None of the values below was calculated or measured; each is a machine-learned estimate of what the named method would yield. Some random noise has been added.

[ML-estimated DFT-r2SCAN] The work of separation after relaxation for rock salt-type HfC(110) covered first with 4.4 atoms of hydrogen per square nanometre and then with Al(001) (remark: not checked against measurements) is 2.37 J/m2.
For selenium occupying one Si site at the boundary between Si(110) and a film of Hf4CuSi4 (relaxed from COD 7213544) (remark: an idealized interface), the ML-estimated DFT-r2SCAN interface segregation energy is -3.23 eV.
For the pair binding energy (energy of the isolated neutral defects minus that of the neutral pair) of one lithium atom in place of a host W atom and lithium at a site normally held by W on neighbouring sites in WSe2 monolayer, ML-estimated DFT-HSE06 yields 1.0 eV.
Next is the complex formed by the molybdenum interstitial and the scandium interstitial in indium(III) phosphide, where ML-estimated DFT-HSE06 puts the binding energy (positive if they attract) (between neutral defects) at 0.7 eV.
